Rough figures, taken from calculations and perturbed at random

compound; space group; system; functional; remark; result
monoclinic HfO2; P21/c, monoclinic; complex formed by a tin atom occupying a hafnium lattice site and a scandium atom occupying a hafnium lattice site; approximate DFT-HSE06; the host may rearrange around Sc_Hf(+1); binding energy (positive if they attract) (Sc_Hf(+1) + Sn_Hf(+1) → Sc_Hf–Sn_Hf(+2)) -0.22 eV
zincblende GaAs; F-43m, cubic; complex formed by a selenium atom occupying an arsenic lattice site and an indium atom occupying a gallium lattice site; approximate DFT-HSE06; -; binding energy (positive if they attract) (Fermi level at the valence band's top) -0.06 eV
tetragonal SnO; -; complex formed by interstitial hydrogen and a nitrogen atom occupying an oxygen lattice site; approximate DFT-HSE06; -; binding energy (positive if they attract) (between neutral defects) 1.7 eV
Hf1 O4 Zr1; Pc, monoclinic; complex formed by a titanium atom occupying a hafnium lattice site and a lanthanum atom occupying a zirconium lattice site, an ordered alloy; approximate DFT-HSE06; -; binding energy (positive if they attract) (La_Zr(-1) + Ti_Hf(-1) → La_Zr–Ti_Hf(-2)) -0.25 eV
2H-WSe2; P63/mmc, hexagonal; complex formed by interstitial hydrogen and a tantalum atom occupying a tungsten lattice site; approximate DFT-HSE06; -; binding energy (positive if they attract) (Fermi level at the conduction band's bottom) 0.37 eV
wurtzite GaN; P63mc, hexagonal; complex formed by a manganese atom occupying a gallium lattice site and a beryllium atom occupying a gallium lattice site; approximate DFT-HSE06; -; binding energy (positive if they attract) (Fermi level at the conduction band's bottom) -0.19 eV
wurtzite AlN; P63mc, hexagonal; complex formed by interstitial hydrogen and interstitial hydrogen; approximate DFT-HSE06; -; binding energy (positive if they attract) (H_i(-1) + H_i(+1) → H_i–H_i(0)) 1.63 eV
monoclinic ZrO2; -; complex formed by a germanium atom occupying a zirconium lattice site and a calcium atom occupying a zirconium lattice site; approximate DFT-HSE06; -; binding energy (positive if they attract) (Ca_Zr(-2) + Ge_Zr(-2) → Ca_Zr–Ge_Zr(-4)) -0.46 eV
cubic diamond (C); -; complex formed by a native carbon interstitial and tin at a substitutional site; approximate DFT-HSE06; Sn_C–C_i(+1) may not be converged; binding energy (positive if they attract) (Fermi level at the valence band's top) 2.18 eV
Ga1 In1 O4 Zn1; P2/m, monoclinic; complex formed by interstitial fluorine and a hafnium atom occupying an indium lattice site, an ordered alloy; approximate DFT-HSE06; "Hf_In–F_i(+2) can rearrange into a lower defect; Hf_In–F_i can rearrange into a lower defect; F_i(+1) can rearrange into a lower defect; F_i can rearrange into a lower defect"; binding energy (positive if they attract) (Hf_In(+1) + F_i(+1) → Hf_In–F_i(+2)) -0.16 eV
hafnon (HfSiO4); -; complex formed by a boron atom occupying a silicon lattice site and a boron atom occupying a silicon lattice site; approximate DFT-HSE06; the host may rearrange around B_Si–B_Si(0); binding energy (positive if they attract) (between neutral defects) 0.57 eV
Mg1 O1; Fm-3m, cubic; complex formed by an oxygen vacancy and a titanium atom occupying a magnesium lattice site; approximate DFT-HSE06; -; binding energy (positive if they attract) (Ti_Mg(+1) + v_O(0) → Ti_Mg–v_O(+1)) 0.18 eV
c-Si; -; complex formed by selenium at a substitutional site and germanium at a substitutional site; approximate DFT-HSE06; -; binding energy (positive if they attract) (between neutral defects) 0.11 eV